# A fitted model's guesses

Task: estimate the ML-DFT (r2SCAN) result for a neutral vacant zinc site in Y$_{10}$IrZn$_3$ (P6$_3$/mmc) (Zn-rich regime).
Answer: E$_{form}$ 1.51 eV

Task: estimate the ML-DFT (r2SCAN) result for a neutral vacant lanthanum site in La$_2$InSe (Cmcm) (La-rich regime).
Answer: E$_{form}$ 2.28 eV

Task: estimate the ML-DFT (r2SCAN) result for a neutral vacant carbon site in Ca$_{24}$InSi$_4$SnAs$_6$C$_4$ (C2) (C-rich regime).
Answer: E$_{form}$ 0.51 eV

Q: What does ML-DFT (r2SCAN) give for a neutral Co vacancy in BaCo2As2 (I4/mmm) (Co-rich)?
A: The E$_{form}$ is 0.42 eV.

Q: What does ML-DFT (r2SCAN) give for a neutral Sn vacancy in ScRuSn2 (Cmcm) (Sn-rich)?
A: The E$_{form}$ is 1.60 eV.

Task: estimate the ML-DFT (r2SCAN) result for a neutral vacant nickel site in Sc$_2$Ni$_2$Zn (P4/mbm) (Ni-rich regime).
Answer: E$_{form}$ 0.85 eV

Q: What does ML-DFT (r2SCAN) give for a neutral vacant oxygen site in Li$_6$Be$_3$(BO$_3$)$_4$ (P$\bar{1}$) (O-rich regime)?
A: The E$_{form}$ is 6.49 eV.

Task: estimate the ML-DFT (r2SCAN) result for a neutral vacant titanium site in TiRh$_5$Al$_4$ (P4/mmm) (Ti-rich regime).
Answer: E$_{form}$ 1.64 eV